| Formula | Symmetry | Functional | Young's modulus [GPa] |
|---|---|---|---|
| Tl$_3$As$_4$OBr$_4$Cl$_2$F$_7$ | P1 | ML-r2SCAN | 12.9 |